Machine-learning estimates, not calculations

ML-estimated r²SCAN+rVV10 run on trigonal Er2O2Se(0001) with a chalcopyrite-type CuPN2(110) overlayer finished: interfacial work of separation = 1.6 J/m^2